## Cs₂CuP (space group Cmcm, orthorhombic), cesium vacancy (V_Cs)
ML-r2SCAN with HSE06 band edges results
remark: further charges may be stable
(0/+1) CTL above the VBM: 0.08 eV

## Be₂GaGe₂N₅ (space group Cmc2₁, orthorhombic), 300 K
ML-r2SCAN results
lattice thermal conductivity without isotope scattering: 63 W/m·K

## GaInO₆Zn₃ (space group R3m, rhombohedral), indium antisite on the gallium site (In_Ga), at the chemical potential limit most favorable to the defect
ML-r2SCAN with HSE06 band edges results
remark: further charges may be stable
defect formation energy at mid-gap: 0.20 eV

## BiInS₃ (space group P2₁/m, monoclinic), magnesium atom occupying an indium lattice site (Mg_In), at the chemical potential limit most favorable to the defect
ML-r2SCAN+rVV10 with HSE06 band edges results
remark: further charges may be stable
defect formation energy at mid-gap: 0.32 eV

## amorphous Al–Ge (9 at.% Al and 91 at.% Ge)
ML-r2SCAN with HSE06's shift results
remark: a learned potential made the glass; this method failed a lab check
predicted band gap energy by the Tauc method: 0.62 eV

## Ga₂RhSr₆ (space group P-62m, hexagonal)
ML-r2SCAN results
incompressibility: 24.8 GPa

## BiOS (space group P1, triclinic)
ML-r2SCAN+U results
remark: without LO-TO splitting
top zone-centre optical mode: 576 cm-1

## CFe₃Pd₁₂ (100) (space group P4/nmm, tetragonal)
ML-r2SCAN results
surface energy σ: 1.79 J/m^2

## Br₄Cl₃SSc₃ (space group P3m1, trigonal)
ML-r2SCAN+rVV10 results
hole effective mass m_h*: 2.15 m_e

## Br₃ClNb (31-1) (space group C2/m, monoclinic)
ML-r2SCAN+rVV10 results
surface energy σ: 0.18 J/m^2

## film of tetragonal LaOBr (001) on tetragonal Cu₂ZnSnSe₄ (100)
ML-r2SCAN+rVV10 results
remark: this method failed a lab check
work of interfacial separation: 0.18 J/m^2

## Sb₂Te₃ monolayer supported on TaN (100)
ML-r2SCAN+rVV10 with HSE06 band edges results
remark: this method failed a lab check
n-type barrier height: -0.36 eV

## amorphous titanium strontium oxide (Sr/(Ti+Sr) = 0.15)
ML-r2SCAN with HSE06's shift results
remark: a learned potential made the glass; this method failed a lab check
predicted band gap energy by the Tauc method: 4.13 eV

## ordered Cs₀.₂₅K₀.₇₅Cl (space group Cmmm, orthorhombic)
ML-r2SCAN+rVV10 results
electron effective mass m*: 0.44 m_e

## InAlSb2 (space group P-4m2), (112) surface
an ML model of the study of adsorption in HSE06+D4 (starting from r2SCAN's structures) results
energy of adsorption of oxygen from D4-corrected HSE06: -0.17 eV

## Ga₁₂K (110) (space group I4/mmm, tetragonal)
ML-r2SCAN results
DFT-r2SCAN adsorption energy of atomic hydrogen: 0.03 eV

## La8Y2Zn7GaRh7O34 (space group Imma)
ML-r2SCAN results
high-frequency dielectric constant: 5.81

## LiVO2(SeO3) (space group P212121)
ML-r2SCAN results
ε_s: 12.0

## As₂BaO₈Si (space group C2/m, monoclinic), native oxygen interstitial (Oᵢ), at the chemical potential limit most favorable to the defect
ML-r2SCAN with HSE06 band edges results
remark: further charges may be stable
defect formation energy at mid-gap: 3.01 eV

## C8H18Cl4Si2 (space group P-1)
ML-r2SCAN+rVV10 results
hole effective mass m_h*: 4.9 m_e

## Ru₂ScSi₂Sm (space group Pmn2₁, orthorhombic)
ML-r2SCAN results
remark: 4f levels left out
predicted band-gap energy: 0.00 eV

## FeNiPt4 (space group Cmmm), (010) surface
ML-r2SCAN results
work function: 5.25 eV

## B₁₅Be₄N₁₉Si (space group Pc, monoclinic)
ML-r2SCAN results
incompressibility: 303 GPa

## amorphous zirconium tantalum oxide (Ta/(Zr+Ta) = 0.04)
ML-r2SCAN results
remark: a learned potential made the glass
static relative permittivity: 24.3

## Ba5Sr3Ca2Zn5As10 (space group C2/m)
ML-HSE06 results
high-frequency dielectric constant: 9.2

## Cmcm ZrSi2(010) on P63/mmc K3P(10-10)
ML-r2SCAN+rVV10 with HSE06 band edges results
remark: this method failed a lab check
n-type barrier height: 0.31 eV

## GaAs₀.₀₆₂₅Sb₀.₉₃₇₅/In₀.₃₇₅Al₀.₂₅Ga₀.₃₇₅As₀.₂₅Sb₀.₇₅ heterostructure, coherently strained to (001)-oriented In₀.₈₂Al₀.₁₈As
ML-HSE06 with spin–orbit coupling results
remark: this method failed a lab check
conduction band offset (In₀.₃₇₅Al₀.₂₅Ga₀.₃₇₅As₀.₂₅Sb₀.₇₅ relative to GaAs₀.₀₆₂₅Sb₀.₉₃₇₅): -0.07 eV

## film of tetragonal Cu₂CdGeSe₄ (001) on half-Heusler YPtSb (100)
ML-r2SCAN+rVV10 results
remark: this method failed a lab check
work of interfacial separation: 1.26 J/m^2

## Fe–Ni–Ta glass (80 at.% Fe, 15 at.% Ni and 5 at.% Ta)
ML-r2SCAN results
remark: a learned potential made the glass
density ρ: 8.56 g/cc

## As₂Mo₂Ni₆O₁₇ (space group R32, rhombohedral), arsenic vacancy diffusion, ion charge: 1, path: the easiest
ML-HSE06 on a learned potential's paths results
diffusion barrier: 2.13 eV

## Co₃N₈Si₃SnZn (space group Pmc2₁, orthorhombic)
ML-r2SCAN+rVV10 results
heat of formation: -0.59 eV/atom

## C14H14Cl2N4Zn (space group P21)
ML-r2SCAN+rVV10 results
electron effective mass m*: 6.8 m_e